## ZnO/Al0.6875Ga0.3125N heterojunction on a (0001) ZnO substrate
ML-HSE06 + spin-orbit coupling results
remark: this method failed a lab check
conduction band offset ΔEc (positive if lower in the first layer): 1.14 eV

## In0.5Al0.5As0.9375Sb0.0625/MgS heterojunction on a (110) GaSb substrate
ML-HSE06 + spin-orbit coupling results
remark: this method failed a lab check
conduction band offset ΔEc (positive if lower in the first layer): 0.64 eV

## Si0.78125Ge0.21875/Si0.875Ge0.125 heterojunction on a (001) Si substrate
ML-HSE06 + spin-orbit coupling results
remark: this method failed a lab check
conduction band offset ΔEc (positive if lower in the first layer): -0.03 eV

## In0.625Ga0.375Sb/In0.25Al0.75As on GaAs(001)
ML-HSE06 + spin-orbit coupling results
remark: this method failed a lab check
conduction band offset ΔEc (positive if lower in the first layer): 0.42 eV

## In0.4375Al0.375Ga0.1875As/In0.1875Al0.8125As0.75Sb0.25 heterojunction on a (001) InP substrate
ML-HSE06 + spin-orbit coupling results
remark: this method failed a lab check
conduction band offset ΔEc (positive if lower in the first layer): 0.52 eV

## CdS0.125Se0.875/AlAs0.1875Sb0.8125 heterojunction on a (001) GaSb substrate
ML-HSE06 + spin-orbit coupling results
remark: this method failed a lab check
conduction band offset ΔEc (positive if lower in the first layer): 1.17 eV

## Zn0.25Mg0.75S0.4375Te0.5625/Zn0.625Mg0.375Se0.25Te0.75 heterojunction on a (110) ZnSe0.0625Te0.9375 substrate
ML-HSE06 + spin-orbit coupling results
remark: this method failed a lab check
conduction band offset ΔEc (positive if lower in the first layer): 0.09 eV

## Al0.9375Ga0.0625N/In0.0625Al0.5Ga0.4375N heterojunction on a (0001) GaN substrate
ML-HSE06 + spin-orbit coupling results
remark: this method failed a lab check
conduction band offset ΔEc (positive if lower in the first layer): -0.87 eV

## In0.1875Ga0.8125As/InAs heterojunction on a (001) GaAs substrate
ML-HSE06 + spin-orbit coupling results
remark: this method failed a lab check
conduction band offset ΔEc (positive if lower in the first layer): -0.40 eV

## In0.3125Ga0.6875As0.125Sb0.875/In0.25Al0.75Sb heterojunction on a (001) InAs substrate
ML-HSE06 + spin-orbit coupling results
remark: this method failed a lab check
conduction band offset ΔEc (positive if lower in the first layer): 0.64 eV

## In0.8125Al0.1875As0.1875P0.8125/AlAs0.6875Sb0.3125 heterojunction on a (001) InAs substrate
ML-HSE06 + spin-orbit coupling results
remark: this method failed a lab check
conduction band offset ΔEc (positive if lower in the first layer): 0.35 eV

## InAs0.3125Sb0.6875/In0.3125Al0.6875As0.4375Sb0.5625 on GaSb(001)
ML-HSE06 + spin-orbit coupling results
remark: this method failed a lab check
conduction band offset ΔEc (positive if lower in the first layer): 0.75 eV

## Ge/Al0.25Ga0.75As heterojunction on a (001) GaAs substrate
ML-HSE06 + spin-orbit coupling results
remark: this method failed a lab check
conduction band offset ΔEc (positive if lower in the first layer): 0.15 eV

## InAs/In0.5Ga0.5Sb heterojunction on a (001) GaSb substrate
ML-HSE06 + spin-orbit coupling results
remark: this method failed a lab check
conduction band offset ΔEc (positive if lower in the first layer): 0.79 eV

## InAs/In0.1875Al0.375Ga0.4375Sb heterojunction on a (001) In0.25Al0.75As substrate
ML-HSE06 + spin-orbit coupling results
remark: this method failed a lab check
conduction band offset ΔEc (positive if lower in the first layer): 0.90 eV

## In0.25Ga0.75As0.1875P0.8125/Si0.3125Ge0.6875 heterojunction on a (110) Ge substrate
ML-HSE06 + spin-orbit coupling results
remark: this method failed a lab check
conduction band offset ΔEc (positive if lower in the first layer): -0.24 eV

## In0.4375Ga0.5625As0.9375Sb0.0625/In0.375Al0.625As on InP(001)
ML-HSE06 + spin-orbit coupling results
remark: this method failed a lab check
conduction band offset ΔEc (positive if lower in the first layer): 0.69 eV

## Al0.8125Ga0.1875Sb/Al0.9375Ga0.0625Sb on In0.3125Ga0.6875Sb(110)
ML-HSE06 + spin-orbit coupling results
remark: this method failed a lab check
conduction band offset ΔEc (positive if lower in the first layer): 0.04 eV

## InAs/In0.4375Ga0.5625Sb heterojunction on a (001) InP substrate
ML-HSE06 + spin-orbit coupling results
remark: this method failed a lab check
conduction band offset ΔEc (positive if lower in the first layer): 0.81 eV

## Hg0.4375Cd0.5625S/In0.875Ga0.125P heterojunction on a (001) GaSb substrate
ML-HSE06 + spin-orbit coupling results
remark: this method failed a lab check
conduction band offset ΔEc (positive if lower in the first layer): 0.48 eV

## GaAs/In0.3125Al0.25Ga0.4375As0.25P0.75 heterojunction on a (110) GaAs0.6P0.4 substrate
ML-HSE06 + spin-orbit coupling results
remark: this method failed a lab check
conduction band offset ΔEc (positive if lower in the first layer): 0.05 eV

## Hg0.5Zn0.5Se/Si0.46875Ge0.53125 heterojunction on a (001) GaAs substrate
ML-HSE06 + spin-orbit coupling results
remark: this method failed a lab check
conduction band offset ΔEc (positive if lower in the first layer): 0.64 eV

## In0.875Ga0.125As/Al0.5Ga0.5As0.5625Sb0.4375 heterojunction on a (001) InP substrate
ML-HSE06 + spin-orbit coupling results
remark: this method failed a lab check
conduction band offset ΔEc (positive if lower in the first layer): 1.08 eV

## In0.375Al0.375Ga0.25As/GaAs heterojunction on a (001) Al0.5625Ga0.4375P substrate
ML-HSE06 + spin-orbit coupling results
remark: this method failed a lab check
conduction band offset ΔEc (positive if lower in the first layer): 0.23 eV